Machine-learning estimates for possibly hypothetical materials

| compound | space group | case | theory | remark | result |
|---|---|---|---|---|---|
| BaZrS3 (barium zirconium sulfide) | Pnma, No. 62 | La at the Ba position, in the growth regime where the defect forms most readily | ML-r²SCAN+rVV10 with HSE06 band edges | further charges may be stable | midgap formation energy -0.95 eV |
| NaCuBeSnS4 | I-4, No. 82 | Co at the Cu position | an ML model of the study of a defect (r²SCAN, against HSE06's band edges) | further charges may be stable | E_form (mid-gap Fermi level, growth conditions favoring the defect) 0.47 eV |
| CaBi2TiO6 | R3, No. 146 | vacancy on the O sublattice, in the growth regime where the defect forms most readily | ML-r²SCAN with HSE06 band edges | further charges may be stable | midgap formation energy 0.96 eV |
| Mg3Cd2HgTe6 | P-4, No. 81 | Sb at the Te position, in the growth regime where the defect forms most readily | ML-r²SCAN+rVV10 with HSE06 band edges | further charges may be stable | midgap formation energy 1.24 eV |
| ordered AgGaSe0.5S1.5 | C2, No. 5 | Mg at the Ga position | an ML model of the study of a defect (r²SCAN, against HSE06's band edges) | further charges may be stable | E_form (mid-gap Fermi level, growth conditions favoring the defect) 0.43 eV |
| SrSiP2 | I-42d | interstitial Cu | an ML model of the study of a defect (r²SCAN, against HSE06's band edges) | further charges may be stable | E_form (mid-gap Fermi level, growth conditions favoring the defect) 1.13 eV |
| stillwellite-type barium borophosphate | - | K at the Ba position, in the growth regime where the defect forms most readily | ML-r²SCAN with HSE06 band edges | further charges may be stable | midgap formation energy -1.23 eV |
| MgCd2Te3 | Imm2, No. 44 | Ag at the Cd position, in the growth regime where the defect forms most readily | ML-r²SCAN with HSE06 band edges | further charges may be stable | midgap formation energy 0.30 eV |
| ZnSnAsP | I2_12_12_1, No. 24 | C at the As position, in the growth regime where the defect forms most readily | ML-r²SCAN with HSE06 band edges | further charges may be stable | midgap formation energy 2.32 eV |
| Sr26CaO27 | Fm-3m, No. 225 | vacancy on the Ca sublattice, in the growth regime where the defect forms most readily | ML-r²SCAN with HSE06 band edges | further charges may be stable | midgap formation energy 0.65 eV |
| Ag3PS4 (silver thiophosphate) | Pmn2_1, No. 31 | Sr at the Ag position | an ML model of the study of a defect (r²SCAN, against HSE06's band edges) | further charges may be stable | E_form (mid-gap Fermi level, growth conditions favoring the defect) 1.37 eV |
| Zn2TiO4 (zinc orthotitanate) | P4_322, No. 95 | N at the O position, in the growth regime where the defect forms most readily | ML-r²SCAN with HSE06 band edges | further charges may be stable | midgap formation energy 2.13 eV |
| Os2Si3 (osmium sesquisilicide) | Pbcn, No. 60 | P at the Si position, in the growth regime where the defect forms most readily | ML-r²SCAN with HSE06 band edges | further charges may be stable | midgap formation energy 0.37 eV |
| Ca2AlNbO6 | R3, No. 146 | vacancy on the O sublattice, in the growth regime where the defect forms most readily | ML-r²SCAN with HSE06 band edges | further charges may be stable | midgap formation energy -0.33 eV |
| ScPO4 | I41/amd | interstitial H | an ML model of the study of a defect (r²SCAN, against HSE06's band edges) | further charges may be stable | E_form (mid-gap Fermi level, growth conditions favoring the defect) 1.67 eV |
| OsAs4 | P2_1/c, No. 14 | H at an interstitial site | an ML model of the study of a defect (r²SCAN+rVV10, against HSE06's band edges) | further charges may be stable | E_form (mid-gap Fermi level, growth conditions favoring the defect) 1.28 eV |